Machine-learning estimates, not calculations

Task: estimate the ML-r2SCAN+rVV10 result for a TiN(001)/Si-terminated W5Si3-type W5Si3(110) stack (remark: this method has passed no lab check, and failed one on pairs that react).
Answer: work of separation 1.4 J/m²

Q: What does ML-r2SCAN+rVV10 give for Ir3Si(101) [I4/mcm]/SmSI(0001) [R-3m] (remark: this method failed a lab check: work of separation)?
A: The work of separation is 0.61 J/m².

Q: What does ML-r2SCAN+rVV10 give for MoN(10-10) [P6_3mc]/Ru(10-10) [P6_3/mmc]?
A: The work of separation is 4.54 J/m².

Task: estimate the ML-r2SCAN+rVV10 result for V3B2(110) [P4/mbm]/Ti2GaN(0001) [P6_3/mmc].
Answer: work of separation 5.76 J/m²